Machine-learning estimates, not calculations

compound & space group & case & method & remark & result \\
\hline
polar orthorhombic HfO2 & - & C in place of one O atom paired with In on the Hf site & ML-HSE06 & - & binding energy (attraction positive) for C_O(-2) + In_Hf(-1) → C_O–In_Hf(-3) -0.15 eV \\
hexagonal La2O3 & P-3m1 & single F interstitial adjacent to substitutional Zn on the La site & surrogate HSE06 & - & energy lowering upon pairing, Zn_La(-3) + F_i(-1) → Zn_La–F_i(-4) 0.08 eV \\
beta-Si3N4 & P63/m & Li_Si substitutional defect directly beside an extra H atom between lattice sites & surrogate HSE06 & - & binding energy with the Fermi level at the valence band's top 1.07 eV \\
4H-SiC & - & Mg_i carrying total charge 0 & estimated r2SCAN & - & rate-limiting migration barrier 2.02 eV \\
AlN & - & Al-site Ag with an adjacent Al vacancy, q = -5, wurtzite & ML-r2SCAN & - & migration barrier 2.3 eV \\
cuprite Cu2O & - & N_O-Cr_i complex & ML-estimated HSE06 & shallow levels aren't counted & +1/0 charge-state transition energy above the VBM 1.47 eV \\
HfZrO4 & Pc & Ge on Hf's site next to La on Zr's site, an ordered alloy & ML-HSE06 & - & binding energy (positive if they attract) (Ge_Hf(+1) + La_Zr(0) → Ge_Hf–La_Zr(+1)) 0.68 eV \\
cubic GaAs & - & 1NN complex of As on the Ga sublattice with Hf on the Ga sublattice & ML-estimated HSE06 & - & energy lowering upon pairing, As_Ga(+1) + Hf_Ga(+1) → As_Ga–Hf_Ga(+2) -0.2 eV \\